Machine-learning estimates, not calculations

{"formula": "Fm-3m InTe(100) on P63/mmc Cd(10-11)", "xc": "surrogate r²SCAN+rVV10", "work of separation [J m⁻²]": 0.76}
{"formula": "film of YPt₃(100) on rhombohedral InSe(0001)", "xc": "surrogate r²SCAN+rVV10", "remark": "this method failed a lab check: work of separation", "work of separation [J m⁻²]": 1.08}
{"formula": "film of Cu₃Sn(001) on MoSe₂(0001)", "xc": "surrogate r²SCAN+rVV10", "remark": "this method failed a lab check: work of separation", "work of separation [J m⁻²]": 0.43}
{"formula": "film of ferroelectric orthorhombic ZrO₂(100) on Ca₂V₂O₇(101)", "xc": "surrogate r²SCAN+rVV10", "work of separation [J m⁻²]": 1.07}
{"formula": "Pnma TiSi(001) on R-3m SrSn2As2(0001)", "xc": "surrogate r²SCAN+rVV10", "work of separation [J m⁻²]": 1.05}
{"formula": "film of ScPt(110) on Ti₂Se(110)", "xc": "surrogate r²SCAN+rVV10", "work of separation [J m⁻²]": 2.64}
{"formula": "TiN(001)/B-terminated aluminium diboride-type TaB₂(0001) stack", "xc": "surrogate r²SCAN+rVV10", "remark": "this method has passed no lab check, and failed one on pairs that react", "work of separation [J m⁻²]": 1.99}
{"formula": "film of Ac(110) on AgScSe₂(10-10)", "xc": "surrogate r²SCAN+rVV10", "remark": "this method failed a lab check: work of separation", "work of separation [J m⁻²]": 2.02}
{"formula": "film of Ti₃AlC₂(0001) on ZrB₁₂(100)", "xc": "surrogate r²SCAN+rVV10", "work of separation [J m⁻²]": 4.97}
{"formula": "film of ZnSnP₂(110) on CuScO₂(11-20)", "xc": "surrogate r²SCAN+rVV10", "work of separation [J m⁻²]": 0.92}
{"formula": "film of Nb₅Te₄(110) on Cu₃Sn(100)", "xc": "surrogate r²SCAN+rVV10", "work of separation [J m⁻²]": 1.09}
{"formula": "film of cubic La(111) on CoAl(110)", "xc": "surrogate r²SCAN+rVV10", "work of separation [J m⁻²]": 2.91}
{"formula": "Fd-3m NdPt2(111) on F-43m CdTe(111)B", "xc": "surrogate r²SCAN+rVV10", "remark": "this method failed a lab check: work of separation", "work of separation [J m⁻²]": 2}
{"formula": "Sn(100)/Al-terminated 211 MAX-type Ta₂AlC(0001) stack", "xc": "surrogate r²SCAN+rVV10", "remark": "this method has passed no lab check, and failed one on pairs that react", "work of separation [J m⁻²]": 1.82}
{"formula": "film of Ag(110) on Li(111)", "xc": "surrogate r²SCAN+rVV10", "work of separation [J m⁻²]": 1.98}
{"formula": "film of Ti₅Si₄(101) on MgAg(110)", "xc": "surrogate r²SCAN+rVV10", "work of separation [J m⁻²]": 2.26}
{"formula": "film of MgF₂(100) on CaHI(001)", "xc": "surrogate r²SCAN+rVV10", "work of separation [J m⁻²]": 0.17}
{"formula": "film of V₅Si₃(101) on Ti₂AlC(0001)", "xc": "surrogate r²SCAN+rVV10", "work of separation [J m⁻²]": 4.33}
{"formula": "Pbcn V2C(010) on Pnma BaBr2(101)", "xc": "surrogate r²SCAN+rVV10", "remark": "this method failed a lab check: work of separation", "work of separation [J m⁻²]": 1.06}
{"formula": "film of YB₂(10-11) on Rb₂O(110)", "xc": "surrogate r²SCAN+rVV10", "remark": "this method failed a lab check: work of separation", "work of separation [J m⁻²]": 1.44}
{"formula": "Mg(0001)/CuAl2-type Ni₂B(112) stack", "xc": "surrogate r²SCAN+rVV10", "remark": "this method has passed no lab check, and failed one on pairs that react", "work of separation [J m⁻²]": 2.99}
{"formula": "Imm2 Cu2SnTe3(101) on Pmn21 Cu2CdGeS4(010)", "xc": "surrogate r²SCAN+rVV10", "remark": "this method failed a lab check: work of separation", "work of separation [J m⁻²]": 0.58}
{"formula": "film of TaS₂(0001) on ScPt₃(110)", "xc": "surrogate r²SCAN+rVV10", "work of separation [J m⁻²]": 2.07}
{"formula": "film of monoclinic MoO₂(010) on TiH₂(101)", "xc": "surrogate r²SCAN+rVV10", "work of separation [J m⁻²]": 2.74}
{"formula": "Fm-3m VH2(111) on Im-3m Na(110)", "xc": "surrogate r²SCAN+rVV10", "work of separation [J m⁻²]": 0.89}
{"formula": "film of Cr₃C(001) on NaHF₂(01-12)", "xc": "surrogate r²SCAN+rVV10", "remark": "this method failed a lab check: work of separation", "work of separation [J m⁻²]": 0.96}
{"formula": "film of Cs(110) on Cu(111)", "xc": "surrogate r²SCAN+rVV10", "work of separation [J m⁻²]": 0.96}
{"formula": "film of K₂HgO₂(001) on CoAsS(010)", "xc": "surrogate r²SCAN+rVV10", "work of separation [J m⁻²]": 0.38}
{"formula": "Pnma CaZrO3(001) on P-62m SrP(10-10)", "xc": "surrogate r²SCAN+rVV10", "work of separation [J m⁻²]": 1.22}
{"formula": "film of PrCd(110) on NbB₂(0001)", "xc": "surrogate r²SCAN+rVV10", "work of separation [J m⁻²]": 3.31}
{"formula": "Fd-3m LiGa(111) on R-3m B6As(10-11)", "xc": "surrogate r²SCAN+rVV10", "remark": "this method failed a lab check: work of separation", "work of separation [J m⁻²]": 2.04}
{"formula": "Pm-3m LaPd3(111) on Immm Ti3B4(001)", "xc": "surrogate r²SCAN+rVV10", "work of separation [J m⁻²]": 2.63}